Calculated results with some random noise added

polar orthorhombic HfO2, Sc_Hf-Ta_Hf complex by approximate HSE06 (remark: some electrons of Sc_Hf–Ta_Hf(-6) may be the host's own; Sc_Hf–Ta_Hf(-6) may not be converged; some electrons of Sc_Hf–Ta_Hf(-8) may be the host's own; Sc_Hf–Ta_Hf(-8) may not be converged) -> ε(-6/-8) referenced to the valence band edge 6.18 eV
GaP (F-43m), vacancy-mediated Mg diffusion, zinc-blende, on Ga's site, paired with a vacancy of Ga, charge -4 by approximate HSE06 (remark: The guest and the vacancy have formal charges of one sign, so they may repel, and be kept together only by the definition; In r2SCAN a form with the empty site further from the guest, or the host further rearranged, lies up to 0.3 eV below the lowest compact form; The r2SCAN search in 216 sites also met a path whose top is at only about 1.8 eV) -> migration enthalpy (in all three dimensions) 2.12 eV
wurtzite AlN (P63mc), Ca_Al-Hf_Al pair by approximate HSE06 -> location of ε(+1/0) above the valence band edge 0.92 eV
3C-SiC, substitutional O on the C site adjacent to P on the Si sublattice by approximate HSE06 -> ε(+2/+1) referenced to the valence band edge 0.96 eV
NiSi2 (Fm-3m), Mn migration by the vacancy mechanism, fluorite-type, on Ni's site, paired with a vacancy of Ni by approximate r2SCAN (remark: The final single points moved r2SCAN's barrier by +0.35 eV, so it depends on the k-points, or on which electronic state a run finds; In r2SCAN the search met a form with two or more host atoms on other elements' sites, 1.5 eV under the path's top; The r2SCAN search in 96 sites also met a path whose top is at only about 3.0 eV) -> migration enthalpy (in all three dimensions) 3.92 eV
HfZrO4 (Pc), Si on Hf's site next to Sr on Hf's site, an ordered alloy by approximate HSE06 (remark: the host may rearrange around Si_Hf–Sr_Hf(0)) -> binding energy (positive if they attract) (Si_Hf(0) + Sr_Hf(0) → Si_Hf–Sr_Hf(0)) 1.49 eV
wurtzite GaN (P63mc), Fe_Ga substitutional defect and the Ga monovacancy side by side by approximate HSE06 -> binding energy of the complex formed via Fe_Ga(0) + v_Ga(-1) → Fe_Ga–v_Ga(-1) 0.08 eV
β-Si3N4, Hf on Si's site next to Hf on Si's site by approximate HSE06 -> transition level for 0/-1 relative to the VBM 3.76 eV